Estimates for ideal, clean interfaces

{"compound": "HoHg(100) (Pm3̄m)/potassium(100) (Im3̄m) stack", "method": "ML-predicted r²SCAN+rVV10", "W_sep [J m⁻²]": 0.98}
{"compound": "rhodium(100) (Fm3̄m)/barium tungstate (001) (I4₁/a) stack", "method": "ML-predicted r²SCAN+rVV10", "remark": "this method failed a lab check: work of separation", "W_sep [J m⁻²]": 0.97}
{"compound": "Hf₃Si₂(110) (P4/mbm)/gadolinium tantalate (010) (P2/c) stack", "method": "ML-predicted r²SCAN+rVV10", "remark": "this method failed a lab check: work of separation", "W_sep [J m⁻²]": 2.18}
{"compound": "lanthanum scandate (100) (Pnma)/bismuth ferrite (112̄0) (R3c) stack", "method": "ML-predicted r²SCAN+rVV10", "W_sep [J m⁻²]": 2.85}
{"compound": "scandium dodecaboride (111) (Fm3̄m)/Zr₂Ni(110) (I4/mcm) stack", "method": "ML-predicted r²SCAN+rVV10", "W_sep [J m⁻²]": 6.89}
{"compound": "scandium oxysulfide (0001) (P6₃/mmc)/Ba₃P₄(100) (Fdd2) stack", "method": "ML-predicted r²SCAN+rVV10", "W_sep [J m⁻²]": 0.83}
{"compound": "bismuth iridate (110) (Fd3̄m)/germanium telluride (112̄0) (R3m) stack", "method": "ML-predicted r²SCAN+rVV10", "remark": "this method failed a lab check: work of separation", "W_sep [J m⁻²]": 1.16}
{"compound": "zirconia(110) (Fm3̄m)/cesium tellurium chloride (110) (Fm3̄m) stack", "method": "ML-predicted r²SCAN+rVV10", "W_sep [J m⁻²]": 0.4}
{"compound": "ScAl₃C₃(0001) (P6₃/mmc)/calcium oxide (100) (Fm3̄m) stack", "method": "ML-predicted r²SCAN+rVV10", "W_sep [J m⁻²]": 1.47}
{"compound": "PrHg(100) (Pm3̄m)/PZT 50/50 (110) (I4mm) [perovskite (100)] stack", "method": "ML-predicted r²SCAN+rVV10", "remark": "this method failed a lab check: work of separation", "W_sep [J m⁻²]": 1.98}
{"compound": "lanthanum lutetium oxide (100) (Pnma)/potassium telluride (110) (Fm3̄m) stack", "method": "ML-predicted r²SCAN+rVV10", "W_sep [J m⁻²]": 0.92}
{"compound": "palladium diarsenide (110) (Pa3̄)/thallium chloride (110) (Pm3̄m) stack", "method": "ML-predicted r²SCAN+rVV10", "remark": "this method failed a lab check: work of separation", "W_sep [J m⁻²]": 0.46}
{"compound": "Ti₅Se₄(100) (I4/m)/osmium(0001) (P6₃/mmc) stack", "method": "ML-predicted r²SCAN+rVV10", "W_sep [J m⁻²]": 2.62}
{"compound": "lanthanum bismuthide (100) (Fm3̄m)/PdCu₃(100) (Pm3̄m) stack", "method": "ML-predicted r²SCAN+rVV10", "W_sep [J m⁻²]": 1.96}
{"compound": "Pm-3m Ni3Ge(110) on P2/c ScNbO4(010)", "method": "ML-predicted r²SCAN+rVV10", "remark": "this method failed a lab check: work of separation", "W_sep [J m⁻²]": 1.6}
{"compound": "rhenium(0001) on gallium nitride (112̄0)", "method": "ML-predicted r²SCAN+rVV10", "remark": "this method failed its lab check", "W_sep [J m⁻²]": 2.54}
{"compound": "SrSn(111) (Cmcm)/tungsten disilicide (001) (I4/mmm) stack", "method": "ML-predicted r²SCAN+rVV10", "W_sep [J m⁻²]": 1.73}
{"compound": "yttrium monosilicide (001) (Cmcm)/InGaO₃(112̄0) (P6₃/mmc) stack", "method": "ML-predicted r²SCAN+rVV10", "remark": "this method failed a lab check: work of separation", "W_sep [J m⁻²]": 2.37}
{"compound": "magnesium carbonate (101̄4) (R3̄c)/barium hexafluorogermanate (011̄2) (R3̄m) stack", "method": "ML-predicted r²SCAN+rVV10", "W_sep [J m⁻²]": 0.77}
{"compound": "barium stannate (100) (Pm3̄m)/potassium fluoride (100) (Fm3̄m) stack", "method": "ML-predicted r²SCAN+rVV10", "W_sep [J m⁻²]": 0.87}
{"compound": "scandium niobate (010) (P2/c)/KAgO(110) (I4/mmm) stack", "method": "ML-predicted r²SCAN+rVV10", "W_sep [J m⁻²]": 0.64}
{"compound": "niobium(110) (Im3̄m)/ErMg(110) (Pm3̄m) stack", "method": "ML-predicted r²SCAN+rVV10", "W_sep [J m⁻²]": 2.94}
{"compound": "zirconium carbide (100) (Fm3̄m)/Ti₃InN(110) (Pm3̄m) stack", "method": "ML-predicted r²SCAN+rVV10", "W_sep [J m⁻²]": 3.32}
{"compound": "iridium(111) (Fm3̄m)/AgScSe₂(101̄2) (P3̄m1) stack", "method": "ML-predicted r²SCAN+rVV10", "remark": "this method failed a lab check: work of separation", "W_sep [J m⁻²]": 1.87}
{"compound": "RbLuO₂(101̄4) (R3̄m)/yttrium oxyfluoride (0001) (R3̄m) stack", "method": "ML-predicted r²SCAN+rVV10", "W_sep [J m⁻²]": 0.54}
{"compound": "P63/mmc NiAs(10-10) on P63/mmc Sr(0001)", "method": "ML-predicted r²SCAN+rVV10", "W_sep [J m⁻²]": 2.22}
{"compound": "lead(111) (Fm3̄m)/copper diselenide (001) (Pnnm) stack", "method": "ML-predicted r²SCAN+rVV10", "W_sep [J m⁻²]": 1.02}
{"compound": "Mo₅Ge₃(110) (I4/mcm)/tungsten(110) (Pm3̄n) stack", "method": "ML-predicted r²SCAN+rVV10", "W_sep [J m⁻²]": 5.27}
{"compound": "HoHg(100) (Pm3̄m)/lanthanum aluminate (101̄4) (R3̄c) stack", "method": "ML-predicted r²SCAN+rVV10", "remark": "this method failed a lab check: work of separation", "W_sep [J m⁻²]": 2.22}
{"compound": "Fd-3m YPt2(110) on R-3c InF3(10-11)", "method": "ML-predicted r²SCAN+rVV10", "remark": "this method failed a lab check: work of separation", "W_sep [J m⁻²]": 2.67}
{"compound": "nickel disilicide (110) (Fm3̄m)/InGaSb₂(100) (P4̄m2) [zincblende (110)] stack", "method": "ML-predicted r²SCAN+rVV10", "remark": "this method failed a lab check: work of separation", "W_sep [J m⁻²]": 1.04}
{"compound": "ZrRu(100) (Pm3̄m)/nickel diantimonide (101) (Pnnm) stack", "method": "ML-predicted r²SCAN+rVV10", "W_sep [J m⁻²]": 3.16}